Surrogate-model predictions

Compound	Method	Interface separation energy [J/m²]
Y₄C₅(010) on top of TaB₂(10-11)	ML-estimated r2SCAN+rVV10	2.38